Machine-learning estimates, not calculations

ML-HSE06 predicts that a Sc–vacancy defect pair (Sc(Si)–V(Si)) in α-quartz silica (space group P3_221) (remark: shallow levels aren't counted) has a transition level above valence band (0/-1) of 2.13 eV.
surrogate HSE06 predicts that a Mn–Ti defect pair (Mn(Hf)–Ti(Hf)) in baddeleyite-type hafnium oxide (remark: shallow levels aren't counted) has a transition level above valence band (-1/-2) of 2.78 eV.
ML-HSE06 predicts that Al on Si's site next to interstitial N in 4H-SiC (space group P63mc) (remark: shallow levels aren't counted) has a transition level above valence band (-1/-2) of 2.65 eV.
ML-HSE06 gives In on Ga's site next to interstitial Ni in wurtzite GaN (space group P63mc) (remark: shallow levels aren't counted) a transition level above valence band (+1/0) of 1.82 eV.